Estimated by a model fitted to DFT

α-quartz SiO2 in P3221, substitutional Be on the Si sublattice beside B in place of one Si atom by ML-HSE06 → binding energy with the Fermi level at mid-gap -0.95 eV
TaC in Fm-3m, Se_C–V_C pair, rock-salt by ML-r2SCAN → migration energy 3.89 eV
HfO2 in Pca21, Sc_Hf substitutional defect as a nearest neighbour of the Fe interstitial by ML-estimated HSE06 (remark: shallow levels aren't counted) → ε(0/-1) − E_V 3.89 eV
tetragonal SrTiO3, S_O substitutional defect and Cd at a site normally held by Sr on neighbouring sites by ML-estimated HSE06 (remark: shallow levels aren't counted) → +4/+2 level relative to the VBM 1.35 eV
monoclinic ZrO2, Ga_O-Sc_Zr pair by estimated HSE06 (remark: shallow levels aren't counted) → transition level above valence band (+2/0) 3.01 eV
silicon, extra Cl atom between lattice sites immediately neighbouring Pt occupying one Si site by estimated HSE06 → complex binding energy for total charge -1 1.37 eV
4H-SiC, Cr_C-Ru_Si pair by surrogate HSE06 → neutral complex dissociation energy 1.5 eV
Hf0.5Zr0.5O2 in hafnia's polar orthorhombic form, with Hf and Zr in alternate (001) planes, empty Zr lattice site in the first coordination shell of the F_i defect by ML-HSE06 (remark: shallow levels aren't counted) → transition level above valence band (-1/-3) 1.94 eV
wurtzite GaN in P63mc, I on N's site next to a vacancy of Ga by ML-HSE06 (remark: shallow levels aren't counted) → transition level above valence band (+1/0) 1.45 eV
zinc-blende ZnS in F-43m, nearest-neighbor pair of a carbon atom at an interstitial site and a Cl_S substitution by ML-HSE06 (remark: shallow levels aren't counted) → transition level above valence band (+3/+2) 0.25 eV
hexagonal La2O3 in P-3m1, 1NN complex of one W atom in place of a host La atom with Ge on the La sublattice by ML-HSE06 → energy lowering upon pairing, Ge_La(+1) + W_La(+3) → Ge_La–W_La(+4) 0.44 eV
InGaZnO4 in P2/m, H migration by the interstitial mechanism, ordered crystalline, charge -1 by ML-r2SCAN → long-range migration barrier 1.04 eV
θ-Al2O3, substitutional Ga on the Al sublattice paired with a Cu_i interstitial by ML-HSE06 (remark: shallow levels aren't counted) → transition level above valence band (+2/+1) 2.14 eV
zinc-blende CdTe, one Ag atom in place of a host Cd atom as a nearest neighbour of S at a site normally held by Te by ML-estimated HSE06 (remark: shallow levels aren't counted) → E(0/-1) − E_VBM 0.15 eV
cubic BAs in F-43m, empty B lattice site paired with one Co atom in an interstitial position at nearest-neighbour distance by estimated HSE06 (remark: shallow levels aren't counted) → thermodynamic charge transition level (-1/-2) from the valence band 1.19 eV
GaSb, interstitially diffusing Be carrying total charge +2, zinc-blende by ML-estimated r2SCAN → rate-limiting migration barrier 0.51 eV
TiSi2 in Fddd, vacancy-mediated beryllium diffusion, C54, on Ti's site, paired with a vacancy of Ti by ML-estimated r2SCAN → hopping barrier for long-range diffusion 3.51 eV
bixbyite In2O3 in Ia-3, Sb_In-Sb_In complex by ML-estimated HSE06 → binding energy (attraction positive) for Sb_In(+2) + Sb_In(+2) → Sb_In–Sb_In(+4) -1.28 eV
c-BN, P_B-Ti_B pair by surrogate HSE06 → charge-conserving binding energy for P_B(+1) + Ti_B(0) → P_B–Ti_B(+1) 1.49 eV
rutile SnO2 in P42/mnm, single Nb atom replacing Sn with the La-on-Sn substitution as its nearest neighbour by surrogate HSE06 → pair binding energy for a Fermi level at the valence band's top 0.15 eV
Y2O3, interstitial B atoms in the +1 charge state, bixbyite by ML-r2SCAN → activation energy for migration 1.34 eV
zinc-blende GaAs, interstitial vanadium diffusion, q=+3 by estimated r²SCAN → migration barrier 1.28 eV
zinc-blende InP, Sr substituting for In adjacent to substitutional Mg on the In site by ML-predicted HSE06 (remark: shallow levels aren't counted) → energy of the 0/-2 transition above the valence band top 0.41 eV
β-Ga2O3, Ba on the Ga site next to a Ga vacancy by ML-predicted HSE06 (remark: shallow levels aren't counted) → transition level below conduction band (-1/-2) 1.94 eV